Surrogate-model predictions for materials that may not exist (not first-principles results):

According to ML-r2SCAN, the (01-15) surface plane of Ti$_9$N$_{10}$ (R-3m) has a work function of 3.4 eV.
According to ML-r2SCAN+rVV10, the (130) surface plane of YSrSb$_2$ (Cmcm) has a work function of 3.9 eV.
At the ML-r2SCAN+rVV10 level, the (01-15) surface plane of Bi$_2$Ta$_7$LaSb$_2$P (R3m) shows a work function of 3.9 eV.
According to ML-PBEsol, the (100) surface plane of AlIr$_2$Ti$_3$ (Cmmm) has a work function of 4.4 eV.